| compound | space group | case | functional | result |
|---|---|---|---|---|
| Ga3Fe6Te4Ir3Pd | Pmn21 | - | ML-r²SCAN+rVV10 | interband contribution to ε2 at 0.75 eV 25.4 |
| Ga5Se4 | C2/m, monoclinic | - | ML-r2SCAN | estimated fundamental gap including spin–orbit effects 0.59 eV |
| MgCu4P2 | R-3m, rhombohedral | - | ML-r²SCAN+rVV10 | cohesive energy 3.84 eV atom⁻¹ |
| Pr3Cr10Ni10B6 | Fm-3m, cubic | - | ML-r2SCAN | R(633 nm) 54.3 % |
| LaMg2Pd4Al | R-3m, rhombohedral | - | ML-r2SCAN | elastic constant C44 23.6 GPa |
| SrCdCoF6 | P312, trigonal | - | ML-r²SCAN+U shifted to the HSE06 gap | long-wavelength refractive-index anisotropy 0.0178 |
| Sr3Pu2TiO9 | P-3m1, trigonal | - | ML-r²SCAN shifted to the HSE06 gap | reciprocal dispersive power 19.5 |
| Pt2AuAlMgSi | Pnma | - | ML-r2SCAN | mean atomic volume 16.4 Å³/atom |
| TlEu(AsO3)2 | C2/c, monoclinic | - | ML-r²SCAN shifted to the HSE06 gap | static index of refraction (electronic only) 1.93 |
| mercury gallium selenide (001) surface | P21, monoclinic | from the bulk band edges | ML-HSE06 | EA 4.42 eV |
| Sc2SnS4 | C2/m, monoclinic | - | ML-r2SCAN | modulus of elasticity in tension 74 GPa |
| TlSrTaSe4 | P21/m, monoclinic | - | ML-r²SCAN+rVV10 | density-of-states mass of conduction electrons 1.76 m_0 |
| SrCuO2 | P21/m, monoclinic | at 300 K | ML-r²SCAN+rVV10 | phonon thermal diffusivity Dph 2.75 mm²/s |
| Cs5KMn2Mo2Se4O8 | P-1 | at 300 K | ML-r²SCAN+U | lattice thermal conductivity along the c axis 0.43 W/(m·K) |
| Ti8As2S9 | C2/m, monoclinic | - | ML-r2SCAN | ZPE 42.6 meV per atom |
| ordered Sr0.25Ca0.75VClO3 | C2, monoclinic | - | ML-r2SCAN | ZPE 62.3 meV per atom |
| Ba4O2KTe2F | C222, orthorhombic | - | ML-r2SCAN | magnetic moment per atom 0.000 Bohr magnetons per atom |
| Y2MgRh2 | C2/c, monoclinic | - | ML-r2SCAN | interband contribution to ε2 at 3 eV 13.5 |
| LuAgS2 | Pnma | - | ML-r2SCAN | elastic constant C66 31.4 GPa |
| FeNb3Sb2(PO4)6 | P1, triclinic | - | ML-r²SCAN+U shifted to the HSE06 gap | static index of refraction (electronic only) 1.93 |
| NaAu2 | Pnna, orthorhombic | - | ML-r²SCAN+rVV10 | modulus of elasticity in tension 62 GPa |
| Hf4Ir5Ga | Im-3 | - | ML-r2SCAN | ħω of the lowest plasmon 15.5 eV |
| Ag8Zn2Sb | C2/m | - | ML-r2SCAN | density 9.7 g cm⁻³ |
| Ba10Al5Ag2Au3 | P4/nmm | - | ML-r2SCAN | elastic constant C12 15 GPa |